Estimated by a model fitted to DFT

monoclinic hafnium oxide, Li_i–O_i pair; ML-estimated DFT-HSE06 (remark: shallow levels aren't counted); (+/2+) charge transition level above the VBM 0.6 eV